crystal, functional, remark, ideal work of separation [J/m2]
bcc Cr(110)/trigonal MgO2H2(0001) junction, ML-r2SCAN+rVV10, this method failed a lab check, 0.37